Output of a DFT surrogate for materials that may not exist.

crystal & space group & case & functional & remark & result \\
\hline
amorphous Mg51N49 oxynitride with 50% N & - & - & ML-r2SCAN+rVV10 & a learned potential made the glass & elastic modulus (E) 77 GPa \\
MoP on AlN(0001) & - & - & ML-r2SCAN with HSE06 band edges & this method failed a lab check & Schottky barrier height for electrons 2.23 eV \\
NaBaAsSe$_{3}$ & P$\bar{3}$ & - & ML-vdW-DF-cx & - & enthalpy of formation -1.07 eV atom⁻¹ \\
yttrium oxide & Pmn2$_{1}$ & point defect $\mathrm{Va_{O}}$, in the growth limit that most favours this defect & ML-r2SCAN with HSE06 band edges & further charges may be stable & E$_{form}$ (E$_{F}$ at midgap) -2.27 eV \\
SrCa$_{2}$S$_{3}$ & Immm & point defect $\mathrm{S_{Ca}}$ & ML-r2SCAN with HSE06 band edges & further charges may be stable & acceptor level (0/−) above E$_{v}$ 1.95 eV \\
tetragonal Zr$_{3}$GeO$_{8}$(103) contacted by orthorhombic FeB(110) & - & - & ML-r2SCAN+rVV10 with HSE06 band edges & this method failed a lab check & Schottky barrier height for electrons 2.13 eV \\
Sc$_{2}$Al$_{4}$C$_{3}$O$_{3}$ & P$\bar{6}$m2 & - & ML-r2SCAN+rVV10 & - & enthalpy of formation -1.80 eV atom⁻¹ \\
Ba$_{3}$SnF$_{2}$ & Cmcm & - & ML-HSE06 hybrid DFT & - & enthalpy of formation -2.31 eV atom⁻¹ \\
single-layer ZrSe$_{2}$ supported on PtTe$_{2}$ & - & - & ML-r2SCAN+rVV10 with HSE06 band edges & this method failed a lab check & Schottky barrier height for electrons 0.23 eV \\
rhombohedral Sb(0001) on a cubic ZnS(111)B substrate, coincidence cell 2 & - & - & ML-r2SCAN+rVV10 & this method failed a lab check & work per unit area to separate the interface into two free surfaces 0.45 J m⁻² \\
a-GeTeSe (atomic ratio Ge:Te:Se = 25:47:28) & - & - & ML-r2SCAN+rVV10 & a learned potential made the glass & energy of formation from the elements -0.03 eV atom⁻¹ \\
Al2ZnSi3PdPt2 & I-4 & - & ML-r2SCAN+rVV10 & - & bulk modulus B$_{0}$ 151 GPa \\
Nb$_{6}$Si$_{3}$Ni$_{4}$ & P$\bar{6}$2m & - & ML-GGA-PBEsol & - & predicted electronic band gap 0.00 eV \\
rhombohedral Bi$_{2}$GeTe$_{4}$(0001) contacted by hexagonal TiSe(10$\bar{1}$0), coincidence cell 2 & - & - & ML-r2SCAN+rVV10 with HSE06 band edges & this method failed a lab check & Schottky barrier height for electrons -0.53 eV \\
a-Zn–Ge–Ga–O (14.5 at.% Zn, 12.9 at.% Ge, 12.9 at.% Ga and 59.7 at.% O) & - & - & ML-r2SCAN+rVV10 & a learned potential made the glass & elastic modulus (E) 86 GPa \\
KLuZnSe$_{3}$ & I4$_{1}$/amd & point defect $\mathrm{Pr_{K}}$, in the growth limit that most favours this defect & ML-r2SCAN with HSE06 band edges & further charges may be stable & E$_{form}$ (E$_{F}$ at midgap) 0.78 eV \\
BiB(PO$_{4}$)$_{2}$ & P$\bar{3}$ & - & ML-HSE06 hybrid DFT & - & optical permittivity ε$_{opt}$ 3.13 \\
Sc6PS5 & C2/m & - & ML-r2SCAN meta-GGA & - & predicted electronic band gap 0.00 eV \\
Ta$_{3}$Co$_{2}$Si & Fd$\bar{3}$m & (111) surface & ML-r2SCAN meta-GGA & - & E$_{vac}$ − E$_{F}$ 4.21 eV \\
a-Si–Mg–O–N (30.3 at.% Si, 8.5 at.% Mg, 45.3 at.% O and 15.9 at.% N) & - & - & ML-r2SCAN+rVV10 & a learned potential made the glass & elastic modulus (E) 116 GPa \\
single-layer MoSSe (S side down) supported on Tl(10$\bar{1}$0) & - & - & ML-r2SCAN+rVV10 with HSE06 band edges & this method failed a lab check & Schottky barrier height for electrons 0.18 eV \\
Pb(111) on top of Si-terminated RuSi(111) & - & - & ML-r2SCAN+rVV10 & this method failed a lab check & reversible work per unit area to separate the interface into two free surfaces 1.48 J m⁻² \\
ZnMn3FeF11 & Pc & - & ML-HSE06 hybrid DFT & - & predicted electronic band gap 2.46 eV \\
Sr2Ga2NiBi2Se10 & P1 & - & ML-DD-RSH-CAM with spin-orbit coupling & - & predicted electronic band gap 1.05 eV \\
amorphous Si63Ga37 oxide & - & - & ML-r2SCAN+rVV10 & a learned potential made the glass & dens. 2.98 g cm⁻³ \\
junction between Si$_{1-x}$Ge$_{x}$ (x = 0.21875) and Ge on Si$_{0.90625}$Ge$_{0.09375}$(001) & - & - & ML-HSE06 with spin–orbit coupling & this method failed a lab check & valence band lineup (Si$_{0.78125}$Ge$_{0.21875}$ measured from Ge) -0.84 eV \\
Ga2SiO5 & P21/m & - & ML-r2SCAN meta-GGA & - & r2SCAN high-frequency relative permittivity 3.15 \\
ZnCrAl$_{5}$ & P4/mmm & - & ML-r2SCAN meta-GGA & - & predicted electronic band gap 0.00 eV \\
Fe$_{3}$Pt/AlN(10$\bar{1}$0) Schottky junction & - & - & ML-r2SCAN meta-GGA & - & interface energy per unit area 3.22 J m⁻² \\
CuAu(101) on top of VN(001) & - & - & ML-r2SCAN+rVV10 & this method failed a lab check & reversible work per unit area to separate the interface into two free surfaces 1.63 J m⁻² \\
cubic GaSb(111)A/orthorhombic LaOS(110) heterointerface & - & - & ML-r2SCAN+rVV10 with HSE06 band edges & - & valence band lineup (GaSb measured from LaOS) 0.87 eV \\
MnNb$_{2}$Re$_{3}$ & P$\bar{3}$m1 & (10$\bar{1}$4) surface & ML-r2SCAN meta-GGA & - & E$_{vac}$ − E$_{F}$ 4.17 eV \\